Calculated results with some random noise added

| Compound | Symmetry | System | Functional | Remark | Result |
|---|---|---|---|---|---|
| monoclinic HfO2 | - | nearest-neighbor pair of tungsten substituting for hafnium and a La_Hf substitution | approximate HSE06 | - | location of ε(+1/0) above the valence band edge 2.64 eV |
| 4H-SiC | - | nearest-neighbour configuration of F at an interstitial site and substitutional Si on the C site | approximate HSE06 | - | transition level above valence band (+1/-1) 1.51 eV |
| α-Al2O3 | R-3c | Zn on the Al sublattice paired with Cu at an interstitial site at nearest-neighbour distance | approximate HSE06 | Zn_Al–Cu_i(+2) can rearrange into a lower defect; Zn_Al–Cu_i can rearrange into a lower defect | ε(+2/+1) above the valence band maximum 0.79 eV |
| β-Si3N4 | P63/m | complex of O replacing a N atom and a V_Si vacancy | approximate HSE06 | the host may rearrange around O_N–v_Si(0); the host may rearrange around O_N–v_Si(-1); O_N–v_Si can rearrange into a lower defect | transition level above valence band (0/-1) 0.97 eV |
| silicon | - | interstitial Si | approximate HSE06 | - | transition level for +2/0 relative to the VBM -0.27 eV |